Surrogate-model predictions

formula & space group & case & method & remark & result \\
\hline
alpha-aluminum oxide & - & Hf–Be defect pair (Hf$_{Al}$–Be$_{Al}$) & surrogate HSE & shallow levels aren't counted & (-2/-1) charge transition level above the VBM 7.75 eV \\
GeO2 & P3121 & Te migration by the interstitial mechanism, α-quartz, charge 0 & estimated r²SCAN & - & migration barrier 0.88 eV \\
monoclinic ZrO2 & P21/c & Al on Zr's site next to I on O's site & surrogate HSE & shallow levels aren't counted & (+2/+4) charge transition level above the VBM 0.66 eV \\
silicon-I & - & Mn–Cu defect pair (Mn$_{i}$–Cu$_{i}$) & surrogate HSE & - & complex binding energy (positive means attraction) for Cu$_{i}^{+1}$ + Mn$_{i}^{+1}$ → (Cu$_{i}$–Mn$_{i}$)$^{+2}$ 0.1 eV \\
c-indium(III) oxide & - & W–Ga defect pair (W$_{In}$–Ga$_{O}$) & ML-predicted HSE & - & complex binding energy (positive means attraction) for Ga$_{O}^{+5}$ + W$_{In}^{+3}$ → (Ga$_{O}$–W$_{In}$)$^{+8}$ -3.27 eV \\
tetragonal rutile stannic oxide & - & vacancy–Si defect pair (V$_{O}$–Si$_{Sn}$) & surrogate HSE & - & complex binding energy (positive means attraction) for Si$_{Sn}^{0}$ + V$_{O}^{0}$ → (Si$_{Sn}$–V$_{O}$)$^{0}$ 0.13 eV \\
rutile titania & P4$_2$/mnm, tetragonal & Te–Sn defect pair (Te$_{O}$–Sn$_{Ti}$) & surrogate HSE & - & complex binding energy (positive means attraction) for neutral defects -0.06 eV \\
cubic boron arsenide & - & vacancy–La defect pair (V$_{B}$–La$_{B}$) & ML-HSE & - & complex binding energy (positive means attraction) for neutral defects 1.23 eV \\